Rough figures, taken from calculations and perturbed at random

Calculations on B hopping between interstitial positions in hafnium(IV) oxide (HfO2) (Pca21, #29) (polar orthorhombic, charge state -1) with approximate r²SCAN yield a migration barrier (along [1 0 0]) of 1.32 eV.